Task: estimate the ML-r2SCAN+rVV10 result for As4 Ge3 P4 Si1 Zn4 (P-1, No. 2).
Answer: Debye temperature of the mean phonon frequency 420 K

Q: What does ML-r2SCAN give for CaSnF6 (R-3)?
A: The Debye temperature of the mean phonon frequency is 516 K.